Estimates for ideal, clean interfaces

Crystal, Functional, Remark, Work of separation (WoS) [J/m²]
potassium bromide (110)/rubidium sulfide (110) interface, ML-predicted r2SCAN+rVV10, -, 0.35
P4132 Nb3Al2C(100) on R-3m BaTiF6(10-10), ML-predicted r2SCAN+rVV10, this method failed a lab check: work of separation, 1.02
YZn (110)/platinum (111) interface, ML-predicted r2SCAN+rVV10, -, 4.62
P6/mmm AlB2(10-12) on Fm-3m CaS(100), ML-predicted r2SCAN+rVV10, this method failed a lab check: work of separation, 0.76